Machine-learning estimates for real and hypothetical materials.

Task: estimate the ML-r2SCAN result for TaRh3 on Si(001), with segregated Ag.
Answer: interface energy per unit area -0.22 J/m2

Task: estimate the ML-HSE06 result for E-type Ho$_{2}$Si$_{2}$O$_{7}$ (Pnma) (remark: 4f levels left out).
Answer: estimated energy gap 6.69 eV

Q: What does ML-HSE06 + spin-orbit coupling give for GaAs0.75Sb0.25/In0.125Al0.5625Ga0.3125P on GaAs(110) (remark: this method failed a lab check)?
A: The conduction band step from GaAs$_{0.75}$Sb$_{0.25}$ to In$_{0.125}$Al$_{0.5625}$Ga$_{0.3125}$P is 0.01 eV.

Task: estimate the ML-HSE06 result for a Cl dopant on a Se site in ordered P$_{2}$Te$_{1.5}$Se$_{1.5}$ (Cm) (remark: further charges may be stable).
Answer: (+1/0) thermodynamic transition level above the valence band edge 0.65 eV

Task: estimate the ML-r2SCAN+rVV10 result for the (1 0 2) facet of In$_{2}$BaGeSe$_{2}$ (Pmmn).
Answer: surface formation energy 0.58 J/m2

Task: estimate the ML-r2SCAN+rVV10 with HSE06 band edges result for Co(0001) on an YAlO$_{3}$(001) (orthorhombic perovskite structure) substrate.
Answer: Schottky barrier height for electrons 3.40 eV

Q: What does ML-r2SCAN give for a neutral Si monovacancy in W$_{2}$TaNaSi$_{6}$N$_{12}$ (P6$_{3}$/mcm) (silicon chemical potential at its upper limit)?
A: The E$_{f}$ is 5.77 eV.

Task: estimate the ML-r2SCAN result for Co$_{3}$Hf$_{23}$CaN$_{26}$ (R3m).
Answer: average linear thermal expansivity at T = 300 K 6.9 ×10⁻⁶ K⁻¹

Q: What does ML-r2SCAN+rVV10 with HSE06 band edges give for 1L GaTe in contact with TiN(100) (remark: this method failed a lab check)?
A: The Schottky barrier height for electrons is 0.18 eV.

Task: estimate the ML-r2SCAN result for an Os electrode on a-ZrO$_{2}$ (remark: a learned potential made the glass; this method failed a lab check).
Answer: effective work function (EWF) 4.48 eV

Task: estimate the ML model of the study of a defect (r2SCAN, against HSE06's band edges) result for interstitial F in LuNbO4 (C2/c) (remark: further charges may be stable).
Answer: ΔH$_{f}$ of the defect at E$_{F}$ = E$_{VBM}$ + E$_{g}$/2 in its most favorable growth limit 2.13 eV

Task: estimate the ML-HSE06 + spin-orbit coupling result for the junction between CdS and In$_{0.8125}$Al$_{0.125}$Ga$_{0.0625}$As$_{0.875}$Sb$_{0.125}$ (substrate: InP(001)) (remark: this method failed a lab check).
Answer: conduction band step from CdS to In$_{0.8125}$Al$_{0.125}$Ga$_{0.0625}$As$_{0.875}$Sb$_{0.125}$ -0.05 eV

Q: What does ML-r2SCAN give for Ga$_{2}$MoZr$_{5}$ (P$\bar{4}$m2)?
A: The bulk modulus is 117 GPa.

Task: estimate the ML-r2SCAN result for amorphous Si-Sc-O-N (cation ratio Si:Sc = 91:9, N/(N+O) = 0.22) (remark: a learned potential made the glass).
Answer: estimated E$_{g}$ including tail states 3.44 eV

Task: estimate the ML-r2SCAN+rVV10 result for amorphous HfAlLaO$_{x}$ (Hf:Al:La = 61:27:12) (remark: a learned potential made the glass).
Answer: mass density 7.70 g/cm3

Q: What does ML-PBEsol give for Ni$_{2}$CaKH$_{6}$ (Fm$\bar{3}$m)?
A: The room-temperature resistivity is 3.70 micro-ohm cm.

Q: What does ML-r2SCAN give for a BaPt electrode on a-HfO$_{2}$ (remark: a learned potential made the glass; this method failed a lab check)?
A: The effective work function (EWF) is 3.37 eV.

Task: estimate the ML-r2SCAN+rVV10 with HSE06 band edges result for Sb on Sn's site in Li2Tl2SnTe4 (P42/mcm) (remark: further charges may be stable).
Answer: (+1/0) thermodynamic transition level above the valence band edge 0.49 eV

Q: What does ML-r2SCAN+rVV10 give for 1L SnSe$_{2}$ in contact with Zn(10$\bar{1}$0)?
A: The energy per unit area to separate the interface into unrelaxed slabs is 0.64 J/m2.

Q: What does ML-HSE06 give for the (110) surface of AgCu3TiTe4 (P-43m) (from the bulk band edges)?
A: The E$_{vac}$ − E$_{VBM}$ is 4.89 eV.

Task: estimate the ML-HSE06 result for V$_{3}$Na$_{2}$Br$_{8}$ (R$\bar{3}$m).
Answer: estimated energy gap 3.96 eV

Q: What does ML-r2SCAN give for Ti$_{2}$CaLi$_{4}$Sr$_{2}$N$_{6}$ (C2/c)?
A: The shear modulus of elasticity is 58 GPa.

Q: What does ML-r2SCAN+rVV10 with HSE06 band edges give for P6$_{3}$/mmc Cr$_{2}$AlC(0001) deposited on R$\bar{3}$m AgScO$_{2}$(01$\bar{1}$2) (remark: this method failed a lab check)?
A: The Schottky barrier height for electrons is 1.08 eV.

Task: estimate the ML-HSE06 result for Zr$_{5}$Sb$_{3}$O (P6$_{3}$/mcm).
Answer: estimated energy gap 0.00 eV

Task: estimate the ML-r2SCAN+rVV10 result for C$_{16}$Li$_{16}$CdO$_{10}$S (C2).
Answer: m$_{e}$* 2.01 mₑ

Q: What does ML-HSE06 give for Cu$_{4}$In$_{2}$Zn$_{4}$BaSe$_{10}$ (Cmc2$_{1}$)?
A: The ε$_{∞}$ is 7.21.

Task: estimate the ML-HSE06 + spin-orbit coupling result for the junction between Al$_{x}$Ga$_{1-x}$Sb (x = 0.625) and Al$_{x}$Ga$_{1-x}$Sb (x = 0.125) (substrate: In$_{0.625}$Ga$_{0.375}$Sb(001)) (remark: this method failed a lab check).
Answer: conduction band step from Al$_{0.625}$Ga$_{0.375}$Sb to Al$_{0.125}$Ga$_{0.875}$Sb -0.44 eV

Task: estimate the ML-HSE06 result for a Sb dopant on a Se site in SiSe$_{2}$ (P$\bar{3}$m1) (remark: further charges may be stable).
Answer: (+1/0) thermodynamic transition level above the valence band edge 0.72 eV

Q: What does ML-r2SCAN give for amorphous AlNbLaO$_{x}$ (Al:Nb:La = 73:18:9) (remark: a learned potential made the glass)?
A: The static dielectric constant is 12.9.

Task: estimate the ML-r2SCAN result for In$_{6}$PtLa (P4/mmm).
Answer: shear modulus of elasticity 23.7 GPa

Task: estimate the ML-r2SCAN result for Sb$_{4}$Te$_{2}$Se (R$\bar{3}$m).
Answer: shear modulus of elasticity 17.4 GPa

Task: estimate the ML-r2SCAN result for a dilute Ag solute in Fe (Im-3m).
Answer: solution energy relative to the elemental solute 1.99 eV